Machine-learning estimates for materials that may not exist.

At the ML-DFT (r2SCAN) level, Y4NiSn8 (Pmm2, #25) shows a largest local spin moment inside an integration sphere of 0.3 μB.
At the ML-r²SCAN+rVV10 level, Y6MnBi3Sb3 (Cmmm, #65) shows a largest local spin moment inside an integration sphere of 3.9 μB.
According to ML-DFT (r2SCAN), Ba2Cu2AlF12 (P-1) has a largest local spin moment inside an integration sphere of 0.8 μB.
According to ML-DFT (r2SCAN), HfTaCuIn (F-43m, #216) has a largest local spin moment inside an integration sphere of 0.4 μB.
At the ML-DFT (r2SCAN) level, NaLi3Cr4O14 (P212121) shows a largest local spin moment inside an integration sphere of 0.9 μB.
According to ML-r²SCAN+U, KCu5As4O16 (P-1, #2) has a largest local spin moment inside an integration sphere of 0.8 μB.
At the ML-DFT (r2SCAN) level, ZrCo6Ge4 (R-3m, #166) shows a largest local spin moment inside an integration sphere of 1.1 μB.
At the ML-DFT (r2SCAN) level, SrCoGe (P4/nmm) shows a largest local spin moment inside an integration sphere of 1.2 μB.
According to ML-DFT (r2SCAN), Ba3Mg2Al6Cu5 (C2/m, #12) has a largest local spin moment inside an integration sphere of 0.2 μB.
At the ML-r²SCAN+U level, CaMg3Ni2W2O12 (Pm) shows a largest local spin moment inside an integration sphere of 1.7 μB.
According to ML-DFT (r2SCAN), CuSc3O6 (R-3, #148) has a largest local spin moment inside an integration sphere of 1.0 μB.
According to ML-DFT (r2SCAN), ScMnPt6 (P4/mmm, #123) has a largest local spin moment inside an integration sphere of 4.1 μB.
According to ML-DFT (r2SCAN), SnIrAl4Cu2 (P4/mmm, #123) has a largest local spin moment inside an integration sphere of 0.3 μB.
According to ML-DFT (r2SCAN), MgNi3Ir3Pd (P1, #1) has a largest local spin moment inside an integration sphere of 0.7 μB.
At the ML-r²SCAN+U level, NiAl5(PO4)6 (P1) shows a largest local spin moment inside an integration sphere of 1.6 μB.
At the ML-DFT (r2SCAN) level, Zr2Sc2Zn3Cu2Ni4 (Amm2) shows a largest local spin moment inside an integration sphere of 0.2 μB.